At the ML-r2SCAN+U level, Li12SrFe3(HPO4)4(PO4)4 [P-1] shows a D_calc of 3.00 g/cm^3.

According to ML-r2SCAN+rVV10, CsCl-type NdHg(110) grown on X1-La2SiO5(010) has an interface dipole potential of 1.14 eV.